Q: What is the ML-estimated second-order elastic constant C12 of Nb7.3Co5.7?
A: 180 gigapascals.